Rough figures, taken from calculations and perturbed at random.

If approximate HSE06 + spin-orbit coupling is used for Si₀.₂₈₁₂₅Ge₀.₇₁₈₇₅/Si₀.₈₇₅Sn₀.₁₂₅ on a (001) Si₀.₂₅Ge₀.₇₅ substrate, the resulting valence band offset (Si₀.₂₈₁₂₅Ge₀.₇₁₈₇₅ relative to Si₀.₈₇₅Sn₀.₁₂₅) is 0.23 eV.
Question: For F on O's site next to Ga on Zr's site in monoclinic ZrO2 (P21/c), what is the E(+1/0) - E_VBM in approximate HSE06? Answer: 0.63 eV.
The approximate LDA (Quantum ESPRESSO, on a learned potential's structure, mesh ang: 32) data give the GB segregation energy E_seg per defect for a (10-12) grain boundary in Ru with S for its tight atom as -1.67 eV.
If approximate dielectric-dependent hybrid + spin-orbit coupling is used for LaGa0.5Sc0.5O3/AgTa0.5Nb0.5O3 on LaGa0.5Sc0.5O3(001) (remark: this method failed a lab check: barrier for electrons), the resulting conduction band offset (AgTa₀.₅Nb₀.₅O₃ relative to LaGa₀.₅Sc₀.₅O₃) is -3.14 eV.
When the Ge-on-Si(110) heterointerface is treated with approximate HSE06, the valence band offset (Ge relative to Si) is 0.90 eV.
Method: approximate r2SCAN+rVV10 with HSE06 band edges; property: conduction band offset (InSb relative to KLuS₂); structure: InSb(110) [F4̄3m] deposited on KLuS₂(0001) [R3̄m]; value: about -3.07 eV.
Q: What is the approximate r2SCAN work of adhesion Wad for rigid separation for the crystalline Al₃Ti–a-Al₂O₃ interface (remark: a learned potential made the glass)? A: 1.62 J/m2.
In the approximate r2SCAN+rVV10 with HSE06 band edges description of CaMoO₄(112) [I4₁/a] deposited on CdS(112̄0) [P6₃mc], the conduction band offset (CaMoO₄ relative to CdS) is about 0.18 eV.
For Tl_Ge or Tl_Si at the Si₀.₅Ge₀.₅/Si(001) interface (1.69×10¹⁴ per cm²) (remark: the alloy is an ordered stand-in), the segregation energy relative to bulk silicon expected from approximate r2SCAN is about -0.19 eV.
For a-Pt₀.₅₀Si₀.₅₀/Si interface model 3 with As_Si in plane 5 (site 1, 4 Si in the first shell), the segregation energy E_seg from the bulk expected from approximate r2SCAN (VASP, relaxed) is -0.62 eV.
Modelling migration of the Ru interstitial in lanthanum oxide (P3̄m1, no. 164, hexagonal, q=+1, unpaired electrons: 1) with approximate HSE06, one finds that the migration barrier within the (0 0 1) plane is about 2.24 eV.
This section concerns the Ni₃W–a-HfO₂ interface (remark: a learned potential made the glass), whose work of adhesion Wad for rigid separation in approximate r2SCAN is 2.51 J/m2.
For C(110) [Fd3̄m] deposited on GeO₂(101̄1) [P3₁21], approximate r2SCAN+rVV10 with HSE06 band edges gives the conduction band offset (C relative to GeO₂) as about 0.3 eV.
